Surrogate-model predictions

zinc-blende AlAs, interstitial S atoms [0]
functional: estimated r2SCAN
migration barrier: 1.07 eV

Ta, In_Ta + V_Ta complex, bcc
functional: surrogate r2SCAN
migration barrier: 0.95 eV